Estimated by a model fitted to DFT

- 4H-SiC, niobium–vacancy pair moving on the carbon sublattice, singly negative: estimated DFT-r2SCAN migration barrier 4.69 eV